Estimated by a model fitted to DFT

I4/mmm In(101) on I-42m Ag2ZnSnS4(103) was studied in surrogate r²SCAN+rVV10 (remark: this method failed a lab check: work of separation), where its work of separation equals 0.93 J/m².
P4₂/mnm CoGa₃(111) on a Pnma BaSi₂O₅(100) substrate was studied in surrogate r²SCAN+rVV10 (remark: this method failed a lab check: work of separation), where its work of separation equals 0.66 J/m².
Within surrogate r²SCAN+rVV10, P6₃/mmc Zr₂InN(0001) on a Pm3̄m YPt₃(111) substrate is found to have a work of separation of 4.34 J/m².
Within surrogate r²SCAN+rVV10, Im3̄m Nb(110) on an I4̄2m Cu₂CdSiTe₄(001) substrate (remark: this method failed a lab check: work of separation) is found to have a work of separation of 2.24 J/m².
P4/nmm BaHfN₂(001) on a Fd3̄m Co₃O₄(100) substrate was studied in surrogate r²SCAN+rVV10, where its work of separation equals 2.73 J/m².
Within surrogate r²SCAN+rVV10, I4̄2d AgGaTe₂(101) on an Ibam Ba₂ZnAs₂(010) substrate is found to have a work of separation of 0.74 J/m².
Within surrogate r²SCAN+rVV10, Bi(0001) on a MgF₂(100) substrate (remark: this method failed a lab check: a work of adhesion's change between two substrates) is found to have a work of separation of 0.2 J/m².
Pm3̄m HfIr₃(111) on a P4/nmm PbClF(001) substrate was studied in surrogate r²SCAN+rVV10 (remark: this method failed a lab check: work of separation), where its work of separation equals 1.04 J/m².
Within surrogate r²SCAN+rVV10, RuAl(110) on NaTaO3(120) (orthorhombic perovskite structure) (remark: this method failed a lab check: a work of adhesion's change between two substrates) is found to have a work of separation of 1.15 J/m².
Within surrogate r²SCAN+rVV10, I4̄2m Cu₂ZnSiTe₄(110) on a Fm3̄m Rb₂Te(110) substrate is found to have a work of separation of 0.56 J/m².
Within surrogate r²SCAN+rVV10, P6422 TaSi2(0001) on R-3c Zr3O(0001) is found to have a work of separation of 4.42 J/m².
P3̄m1 PtTe₂(0001) on an I4/mmm Mn₂Au(001) substrate was studied in surrogate r²SCAN+rVV10, where its work of separation equals 1.62 J/m².
Cu(001) on a ScN(001) substrate was studied in surrogate r²SCAN+rVV10 (remark: this method failed its lab check), where its work of separation equals 1.58 J/m².
Fd3̄m YPt₂(110) on a Pnma LaFeO₃(100) substrate was studied in surrogate r²SCAN+rVV10 (remark: this method failed a lab check: work of separation), where its work of separation equals 2.13 J/m².
Within surrogate r²SCAN+rVV10, P3̄m1 Ta₂C(101̄0) on an Im3̄m Li(110) substrate is found to have a work of separation of 3.37 J/m².
Fm3̄m Ir(110) on an I4/m Zr₅Te₄(100) substrate was studied in surrogate r²SCAN+rVV10, where its work of separation equals 3.72 J/m².